Estimates, from a fitted model

The room-temperature ML-estimated atomic volume Ω for K2Re3Se6 is approximately 25.5 Å³. The room-temperature ML-estimated atomic volume Ω for B2Pb2O5 is approximately 13.89 Å³. The room-temperature ML-estimated bulk modulus for Mn4Ni3GeO10 is approximately 161 GPa. The room-temperature ML-estimated heat of formation for As15Sn4 is approximately -0.09 eV/atom.